Estimates from a network trained on simulations:

compound, symmetry, functional, electron effective mass [m0]
ClFSr, No. 12, ML-DFT (r2SCAN), 0.51